# Neural-network predictions for possibly hypothetical materials (not first-principles results)

formula, space group, method, bulk modulus [GPa]
Zr37P38, R-3, ML-r²SCAN, 136
Pr4Te3SeF4, Aea2, ML-r²SCAN, 71
Cs2LiCoH6, P-1, ML-r²SCAN+rVV10, 20.1
BaZr2N3, Immm, ML-r²SCAN, 146
Ca10Mg5ScPt24, Pc, ML-r²SCAN, 123
Hf3Be3B3Pt20, Cmcm, ML-r²SCAN, 245
Zr5FePt2, Pbam, ML-r²SCAN, 132
Mg2Ni6B, Fm-3m, ML-r²SCAN+rVV10, 169